Approximate values from a learned model (not calculations)

With ML-DFT-r2SCAN, we obtain for amorphous Hf61B16Zr12Al11 oxide (remark: a learned potential made the glass) a total dielectric constant (electronic + ionic) of 16.3.
With ML-DFT-r2SCAN, we obtain for non-crystalline S₂₀Se₄₆Si₂₇Te₇ (remark: a learned potential made the glass) a total dielectric constant (electronic + ionic) of 5.93.